Estimates, from a fitted model

For each compound: ML-estimated band gap [electron-volts]; ML-estimated bulk modulus B [GPa]
BiNiOS0.5Te0.5: 0.43 75
CaLa2O4: 5.19 100
Cd2Cu2Hg2Se5: 0.83 55
Na2Ga2Ge0.96Si0.04S6: 3.31 27.5
AlC3BS2Cl5: 4.14 9.9
InAgGeS4: 2.58 36.7
GeBiTe3: 0.15 34.9
Sr4V2(S2O7)3: 2.79 48.2
CsPrGeSe4: 2.35 20.4
Cu2ZnSiO4 (I-42m): 2.45 119
H2AuC3SNO3: 2.90 14.1
Au3SbN3 (R3c): 1.10 66
Ba3CdPtO6: 2.47 109
LaCTeO: 1.89 47.8
EuIn3Pb2O8: 2.49 123
K2Zr2S2O11: 5.20 53
RbCsO (Pnma): 2.21 21.4
MnFe0.95Hg0.05P2S6: 1.92 33.7
Ca2Ti2MnNi3O10: 2.01 159
CaLa1.7Sm0.3Si3O10: 6.96 118
Cl6Pb4Se: 2.89 30.8
CdZnGeSe4: 2.08 41.8
MgHg4Te3.75S1.25: 0.47 44.2
Nd3ONSe2: 2.17 74